Surrogate-model predictions

monoclinic HfO2, defect pair of nitrogen at the oxygen position and interstitial vanadium | ML-predicted HSE06 | E_bind (N_O (q = -1) + vanadium_i (q = -1) ⇌ (N_O-vanadium_i) (q = -2), isolated defects minus complex) 0.05 eV
Si2N2O [Cmc21], nearest-neighbor pair of a Te atom occupying a N site and As substituting for O | ML-HSE06 | fixed-charge binding energy for As_O(-1) + Te_N(-1) → As_O–Te_N(-2) -0.01 eV
4H-SiC, La_C-Fe_i pair | surrogate HSE06 | charge-conserving binding energy for La_C(+2) + Fe_i(+1) → La_C–Fe_i(+3) 0.27 eV
rutile SnO2, Ti on the Sn sublattice next to F at a site normally held by O | surrogate HSE06 | binding energy evaluated at the conduction band's bottom 0.26 eV
zinc-blende SiGe, nearest-neighbour configuration of P occupying one Ge site and interstitial Fe, an ordered alloy | estimated HSE06 | binding energy at E_F = the valence band's top -0.3 eV
cubic GaSb, complex of Ca substituting for Ga and the Mn_Ga substitutional defect at nearest-neighbour separation | estimated HSE06 | charge-neutral pair binding energy 0.11 eV
germanium, B on Ge's site next to interstitial F | surrogate HSE06 | binding energy (attraction positive) for B_Ge(-1) + F_i(-1) → B_Ge–F_i(-2) -0.2 eV
hexagonal La2O3 [P-3m1], complex of a Mo_La substitution and a Li interstitial | surrogate HSE06 | energy released by the reaction Mo_La(-2) + Li_i(+1) → Mo_La–Li_i(-1) 0.77 eV
tetragonal SrTiO3, niobium atom occupying a strontium site paired with silicon at a strontium site | ML-predicted HSE06 | binding energy of the complex formed via Nb_Sr(+1) + Si_Sr(+2) → Nb_Sr–Si_Sr(+3) 0.22 eV
wurtzite AlN, zinc in place of one aluminum atom beside a manganese atom occupying an aluminum site | surrogate HSE06 | binding energy for Mn_Al(0) + Zn_Al(-1) → Mn_Al–Zn_Al(-1) 0.19 eV
monoclinic ZrO2, P on Zr's site next to Zn on Zr's site | ML-predicted HSE06 | charge-conserving binding energy for P_Zr(+1) + Zn_Zr(0) → P_Zr–Zn_Zr(+1) 0.92 eV
monoclinic Ga2O3, single Hf atom replacing Ga immediately neighbouring an interstitial N atom | ML-predicted HSE06 | energy gain upon Hf_Ga(+1) + N_i(-1) → Hf_Ga–N_i(0) 1.04 eV
hafnon, HfSiO4, 1NN complex of Mn at a site normally held by Si with a single I atom replacing O | ML-HSE06 | binding energy for I_O(+1) + Mn_Si(+2) → I_O–Mn_Si(+3) 0.52 eV
bixbyite In2O3 [Ia-3], As substituting for O paired with Sc substituting for In | ML-predicted HSE06 | binding energy (positive if they attract) (between neutral defects) 0.17 eV
Hf0.5Zr0.5O2 in hafnia's polar orthorhombic form, with Hf and Zr in alternate (001) planes, Sc on the Hf sublattice immediately neighbouring substitutional Ge on the Zr site | estimated HSE06 | pair binding energy at total charge -3 -0.14 eV
silicon, Ag_Si-Co_i pair | estimated HSE06 | binding energy, neutral complex from neutral partners 1.4 eV
α-quartz SiO2, B_Si-Ca_Si complex | ML-estimated HSE06 | neutral binding energy 2.48 eV
zinc-blende GaAs, Ag_Ga-B_Ga pair | ML-predicted HSE06 | binding energy for Ag_Ga(-1) + B_Ga(0) → Ag_Ga–B_Ga(-1) 0.18 eV
rutile TiO2, nearest-neighbor pair of strontium at a titanium site and beryllium replacing a titanium atom | ML-estimated HSE06 | binding energy (attraction positive) for Be_Ti(-2) + Sr_Ti(-2) → Be_Ti–Sr_Ti(-4) 0.19 eV
α-Al2O3, complex of Fe on the Al site and a vacant O site | ML-estimated HSE06 | binding energy for E_F pinned at the conduction band's bottom 1.49 eV
α-quartz GeO2 [P3121], Te_O-Cl_i complex | ML-estimated HSE06 | binding energy (positive if they attract) (Te_O(0) + Cl_i(0) → Te_O–Cl_i(0)) 0.75 eV
wurtzite GaN [P63mc], complex of Mg on the Ga site and a C atom at an interstitial site | estimated HSE06 | binding energy of the complex formed via Mg_Ga(-1) + C_i(+1) → Mg_Ga–C_i(0) 0.99 eV
diamond (carbon), pair made of a sulfur substitutional and a vanadium interstitial defect | ML-HSE06 hybrid DFT | pairing energy for (S$_{\mathrm{C}}$–vanadium$_{\mathrm{i}}$)$^{••••}$ formed from S$_{\mathrm{C}}^{••}$ + vanadium$_{\mathrm{i}}^{••}$ (> 0 is attractive) -3.09 eV
zinc-blende InP [F-43m], Al on In's site next to As on In's site | ML-HSE06 | binding energy associated with Al_In(0) + As_In(0) → Al_In–As_In(0) 0.07 eV